Estimates, from a fitted model

# ML-estimated fundamental band gap [eV]; ML-estimated melting point [K]
CaLu1.88Dy0.12O4 = 5.41 2406
PrNbO4 = 4.52 1984
Cd2Te3F = 1.30 877
Na2HfCu2S4 = 1.88 1288
Co(GeP)3 = 0.87 1063
Lu0.92Er0.08VO4 = 3.74 2032
TeCl = 1.74 447
Ba2NaGaS4 = 3.47 1520
Na3Sc7S8O22 = 4.70 1200
PtO1.2Se0.8 = 1.14 1233
Ga3Te1.2S0.8Se = 1.84 1120
Gd4Hf3O12 = 5.46 2689
AgCdAlS3 (No. 8) = 2.70 1336
CuYb(SiS3)2 = 2.05 1346
Cs0.2Rb0.8PbBr3 = 2.67 703
Al0.8Ga0.2Sb = 1.42 1148